Machine-learning estimates, not calculations

cubic Li2S (111) on a cubic AlP (111)A substrate; surrogate r2SCAN+rVV10; interfacial work of separation: 1 J/m^2
cubic SrMg (111) on an orthorhombic BaMgF4 (010) substrate; surrogate r2SCAN+rVV10 (remark: this method failed a lab check: work of separation); interfacial work of separation: 0.5 J/m^2
cubic CoSi2 (111) on a hexagonal Co (0001) substrate; surrogate r2SCAN+rVV10; interfacial work of separation: 4 J/m^2
Fm-3m Au(111) on P63/mmc Ti3SiC2(0001); surrogate r2SCAN+rVV10; interfacial work of separation: 4.3 J/m^2
P63/mcm Hf5Ge3(0001) on Fm-3m Li3Sb(111); surrogate r2SCAN+rVV10 (remark: this method failed a lab check: work of separation); interfacial work of separation: 1.6 J/m^2
cubic Yb (100) on a cubic Si (110) substrate; surrogate r2SCAN+rVV10 (remark: this method failed a lab check: work of separation); interfacial work of separation: 2.8 J/m^2
cubic Cu (100) on a hexagonal Mo2GaC (0001) substrate; surrogate r2SCAN+rVV10; interfacial work of separation: 4.4 J/m^2
Pm-3m ZrRu(100) on Im-3m Nb(110); surrogate r2SCAN+rVV10; interfacial work of separation: 5.1 J/m^2
Fm-3m ScAs(100) on R32 Ni3S2(01-12); surrogate r2SCAN+rVV10; interfacial work of separation: 2.1 J/m^2
tetragonal BaO2 (001) on a cubic IrAs3 (110) substrate; surrogate r2SCAN+rVV10; interfacial work of separation: 0.9 J/m^2
Fm-3m Co(111) on P6322 BaAl2O4(0001); surrogate r2SCAN+rVV10 (remark: this method failed a lab check: work of separation); interfacial work of separation: 1.2 J/m^2
Ni(001) on LaScO3(001) (orthorhombic perovskite structure); surrogate r2SCAN+rVV10 (remark: this method failed a lab check: a work of adhesion's change between two substrates); interfacial work of separation: 1.8 J/m^2
tetragonal LaSF (001) on a trigonal SrZn2As2 (10-11) substrate; surrogate r2SCAN+rVV10; interfacial work of separation: 0.8 J/m^2
cubic InAs (110) on a rhombohedral InF3 (10-14) substrate; surrogate r2SCAN+rVV10; interfacial work of separation: 1 J/m^2
ZrO2-terminated BaZrO3 (001) (cubic perovskite structure)–Zn (0001) interface; surrogate r2SCAN+rVV10 (remark: this method failed a lab check: a work of adhesion's change between two substrates); interfacial work of separation: 0.7 J/m^2
Al(111) on SrMoO4(001) (scheelite structure); surrogate r2SCAN+rVV10 (remark: this method failed a lab check: a work of adhesion's change between two substrates); interfacial work of separation: 0.7 J/m^2